Approximate values from a learned model for real and hypothetical materials (not calculations):

When a neutral rhodium vacancy in RhY2 [No. 12] (in the rhodium-rich limit) is calculated with ML-DFT-r2SCAN, the E_form is 2.30 eV.
When CuSe [No. 194] is calculated with ML-DFT-HSE06, the estimated E_g is 0.00 eV.
When amorphous Hf10Ge17C73 (ρ = 2.388 g/cm³) is calculated with ML-r2SCAN+rVV10 (remark: a learned potential made the glass), the E is 200 GPa.
We ran ML-DFT-r2SCAN on amorphous 68.1B2O3·31.9TiO2 (remark: a learned potential made the glass) and found that its DC dielectric constant is 5.52.